Values estimated by a neural network for possibly hypothetical materials (not simulated directly).

formula	theory	remark	Young's modulus [GPa]
non-crystalline HfBP (atomic ratio Hf:B:P = 11:48:41)	ML-DFT-r2SCAN	a learned potential made the glass; the modulus is about 15% above a fully relaxed glass's	130
amorphous B94Al6 oxide	ML-r2SCAN+rVV10	a learned potential made the glass	35.0
a-MoCoB (atomic ratio Mo:Co:B = 71:11:18)	ML-DFT-r2SCAN	a learned potential made the glass; the modulus is about 15% above a fully relaxed glass's	202
amorphous Sn82Ge9Te9 oxide	ML-r2SCAN+rVV10	a learned potential made the glass	112
amorphous Ge3Te65Se32	ML-r2SCAN+rVV10	a learned potential made the glass	17.6
non-crystalline Si15.9Mg9.2P6Ge4.2O64.6	ML-r2SCAN+rVV10	a learned potential made the glass	69
non-crystalline Ga20.3Zn19.4Si3.5O56.8	ML-r2SCAN+rVV10	a learned potential made the glass	95
non-crystalline In13.2W12.2Ga4.2Sn2.6O67.8	ML-r2SCAN+rVV10	a learned potential made the glass	70
non-crystalline GeSbSe (atomic ratio Ge:Sb:Se = 13:45:42)	ML-r2SCAN+rVV10	a learned potential made the glass	24.7
non-crystalline Zr30.2Y6.8B2.8O31.3N28.9	ML-r2SCAN+rVV10	a learned potential made the glass	137
non-crystalline SiBCO (atomic ratio Si:B:C:O = 48:12:36:4, 2.226 g/cm3)	ML-r2SCAN+rVV10	a learned potential made the glass	148
amorphous Al52Ti33Nb15 oxide	ML-r2SCAN+rVV10	a learned potential made the glass	133
non-crystalline GaBNH (atomic ratio Ga:B:N:H = 7:30:41:22, 1.649 g/cm3)	ML-r2SCAN+rVV10	a learned potential made the glass	71
non-crystalline B25.5Si8.6Zn5.1O60.7	ML-r2SCAN+rVV10	a learned potential made the glass	37.6
amorphous Hf72Y19La9 oxynitride with 24% N	ML-r2SCAN+rVV10	a learned potential made the glass	136
a-Sn₀.₄₇Si₀.₃₄Y₀.₁₂In₀.₀₇O₁.₉	ML-r2SCAN+rVV10	a learned potential made the glass	98
amorphous Al59N41 at 2.607 g/cm³	ML-r2SCAN+rVV10	a learned potential made the glass	252
non-crystalline Mg23Ti18O59	ML-r2SCAN+rVV10	a learned potential made the glass	124
non-crystalline SnAsTeSe (atomic ratio Sn:As:Te:Se = 9:4:4:83)	ML-r2SCAN+rVV10	a learned potential made the glass	13.7
amorphous Ti77Mg23 oxynitride with 12% N	ML-r2SCAN+rVV10	a learned potential made the glass	135
amorphous In38Ge27Cu18Zn17 oxide	ML-r2SCAN+rVV10	a learned potential made the glass	91
non-crystalline SnGeSiSb (atomic ratio Sn:Ge:Si:Sb = 25:43:13:19)	ML-r2SCAN+rVV10	a learned potential made the glass	60
non-crystalline Na32.1Zr17.3O50.6	ML-r2SCAN+rVV10	a learned potential made the glass	61
non-crystalline SiC3.133N2.533 (2.335 g/cm3)	ML-r2SCAN+rVV10	a learned potential made the glass	187